A fitted model's guesses for real and hypothetical materials:

compound; symmetry; functional; long-wavelength birefringence
MgCr(CO3)2; R-3; ML-r²SCAN+U shifted to the HSE06 gap; 0.18
Na2KBe2F7; P-42_1m; ML-r²SCAN shifted to the HSE06 gap; 0.0021